ML-PBEsol+SOC predicts that Sr2Mn12Al11Si13 [P-6m2] has an electrical resistivity at 300 K of 121 μΩ-cm. ML-r2SCAN meta-GGA predicts that orthorhombic Co2MoV3 [Fmm2, orthorhombic] has a modulus of elasticity in shear of 93 GPa. ML-HSE06+SOC predicts that the interface of In0.9375Al0.0625As0.625P0.375 with Al0.1875Ga0.8125As0.3125Sb0.6875, pseudomorphic on AlAs0.4375Sb0.5625(001) (remark: this method failed a lab check) has a valence band offset ΔEv (positive if lower in Al0.1875Ga0.8125As0.3125Sb0.6875) of -0.57 eV. ML-r2SCAN meta-GGA predicts that monoclinic Ca6Ba [C2/m, monoclinic] has a Drude plasma frequency of 2.22 eV. ML-r2SCAN meta-GGA gives CsNbO3 [P-1] an effective mass of a hole (m*h) of 6.9 m₀. ML-r2SCAN meta-GGA predicts that Ba3SrGa8 [R3m] has a Drude plasma frequency of 4.53 eV. ML-r2SCAN meta-GGA predicts that triclinic In2Ge3As4 [P-1, triclinic] has a formation energy per atom of -0.09 eV per atom. ML-HSE06 hybrid DFT gives orthorhombic AuPrS2 [Pbcm, orthorhombic] (remark: 4f levels left out) a predicted band gap of 2.09 eV. ML-r2SCAN meta-GGA gives tetragonal Mn9Hf5Se5 [P4/mmm, tetragonal] an electrical resistivity at 300 K of 84 μΩ-cm. ML-HSE06+SOC gives the interface of InxAl1−xP (x = 0.25) with GaAs1−xSbx (x = 0.125), pseudomorphic on GaAs(001) (remark: this method failed a lab check) a conduction band offset ΔEc (positive if lower in In0.25Al0.75P) of 0.05 eV. ML-r2SCAN meta-GGA gives orthorhombic BeGd2SrO5 [Pnma, orthorhombic] an electronic part of the relative permittivity at the r²SCAN level of 4.15. ML-r²SCAN with HSE06 band edges gives Nb replacing Hf in trigonal Hf2N2S [P-3m1, trigonal] (under the most favorable growth conditions for the defect) (remark: further charges may be stable) a defect formation energy E^f for a mid-gap Fermi level of 0.54 eV. ML-r2SCAN meta-GGA predicts that PtCd on amorphous Al2O3 (remark: a learned potential made the glass; this method failed a lab check) has a gate electrode EWF of 4.29 eV. ML-RPBE predicts that the orthorhombic Al2La3Sr(111) surface [Pmc2_1, orthorhombic] has a S adsorption energy (RPBE) of -3.38 eV. ML-r²SCAN+rVV10 gives V(110) on a V-terminated VB2(0001) (aluminium diboride structure) substrate (remark: this method failed a lab check) an interface separation energy of 5.68 J m⁻². ML-r²SCAN with HSE06 band edges predicts that Ge(001) covered by ZrSi2 (remark: this method failed a lab check) has a Schottky barrier Φn of 0.46 eV. ML-r²SCAN+rVV10 gives the (102) surface of ZnSiAsSb [I212121] an ionization potential of 4.94 eV. ML-r²SCAN+rVV10 predicts that monoclinic AgSrSbS3 [P2_1/m, monoclinic] has an effective mass of a hole (m*h) of 1.25 m₀. ML-r2SCAN meta-GGA predicts that a Sc3Hf/a-ZrO2 stack (remark: a learned potential made the glass; this method failed a lab check) has a gate electrode EWF of 3.60 eV. ML-r2SCAN meta-GGA predicts that an IrAg/a-SiO2 stack (remark: a learned potential made the glass) has an unrelaxed W_sep of 0.26 J m⁻². ML-r2SCAN meta-GGA predicts that paired Sc-on-Cd and Cd-on-Sc antisites in monoclinic ScCdSiN3 [Cc, monoclinic] (charge: 0) has a swap energy ΔE_swap for two nearby atoms of 0.87 eV. ML-r2SCAN meta-GGA predicts that In at infinite dilution in Au has an E_sol relative to the pure solute element of -0.61 eV. ML-HSE06 hybrid DFT predicts that the orthorhombic CaZrP2O8(110) surface [Pnma, orthorhombic] (from the bulk band edges) has an ionization potential of 8.86 eV. ML-r²SCAN+rVV10 predicts that Y4Bi2AsTe [P2/m] has a Drude plasma frequency of 3.47 eV.